A fitted model's guesses for known or invented materials:

Crystal  Functional  Remark  n-type barrier height [eV]
FeNi3 (100) contact to BaCu2Se2 (100)  ML-r2SCAN+rVV10 with HSE06 band edges  this method failed a lab check  0.88
NbAs2 (001) contact to BaSrTi2O6 (110) [perovskite (100)]  ML-r2SCAN+rVV10 with HSE06 band edges  this method failed a lab check  0.20
Pa (110) contact to MgCO3 (10-14)  ML-r2SCAN+rVV10 with HSE06 band edges  this method failed a lab check  1.64
TiSi2 (111) (Fddd) contact to Sb2TeSe2 (0001)  ML-r2SCAN+rVV10 with HSE06 band edges  this method failed a lab check  -0.13
Nb3Sn (110) contact to CaSe (100), fit 2  ML-r2SCAN+rVV10 with HSE06 band edges  this method failed a lab check  0.43
Co2B (110) contact to SrSnO3 (010)  ML-r2SCAN+rVV10 with HSE06 band edges  this method failed a lab check  0.77
TiSe2 (0001) contact to AlGaN2 (010) [wurtzite (10-10)], fit 4  ML-r2SCAN+rVV10 with HSE06 band edges  this method failed a lab check  2.86
Fm-3m Cu(111) on P2/c ScNbO4(110)  ML-r2SCAN+rVV10 with HSE06 band edges  this method failed a lab check  1.25
Pm-3m ErMg(110) on I-42m Ag2ZnGeS4(110), fit 2  ML-r2SCAN+rVV10 with HSE06 band edges  this method failed a lab check; 4f levels left out  0.31
cubic TaN (100) contact to ScBO3 (10-14)  ML-r2SCAN+rVV10 with HSE06 band edges  this method failed a lab check  1.35
P-3m1 ZrTe2(0001) on P-1 HfZrO4(001) [baddeleyite (001)]  ML-r2SCAN+rVV10 with HSE06 band edges  this method failed a lab check  2.40
Pd (100) contact to AgLaOS (001)  ML-r2SCAN+rVV10 with HSE06 band edges  this method failed a lab check  1.44
TiGe2 (111) contact to cubic CdSe (110)  ML-r2SCAN+rVV10 with HSE06 band edges  this method failed a lab check  0.00
Fm-3m TiN(100) on Amm2 KNbO3(100), fit 2  ML-r2SCAN+rVV10 with HSE06 band edges  this method failed a lab check  -0.07
HoTl (110) contact to Cu2HgSiTe4 (001)  ML-r2SCAN+rVV10 with HSE06 band edges  this method failed a lab check; 4f levels left out  0.31
Al (111) contact to MgTe2 (100)  ML-r2SCAN+rVV10 with HSE06 band edges  this method failed a lab check  1.18
W2C (101) contact to PbSe (110)  ML-r2SCAN+rVV10 with HSE06 band edges  this method failed a lab check  -0.25
TaN (10-10) (P-6m2) contact to BaSnO3 (100)  ML-r2SCAN+rVV10 with HSE06 band edges  this method failed a lab check  -0.33
Fe (111) contact to BaPdS2 (010)  ML-r2SCAN+rVV10 with HSE06 band edges  this method failed a lab check  0.04
Pt (110) contact to Bi2Ti4O11 (100)  ML-r2SCAN+rVV10 with HSE06 band edges  this method failed a lab check  0.96
Be (0001) contact to BeO (11-20)  ML-r2SCAN+rVV10 with HSE06 band edges  this method failed a lab check  4.93
tetragonal YSi2 (103) contact to LiOH (001)  ML-r2SCAN+rVV10 with HSE06 band edges  this method failed a lab check  2.44
Pt (100) contact to Sc2O2S (0001)  ML-r2SCAN+rVV10 with HSE06 band edges  this method failed a lab check  1.81
Ca (110) contact to La2Hf2O7 (110)  ML-r2SCAN+rVV10 with HSE06 band edges  this method failed a lab check  1.14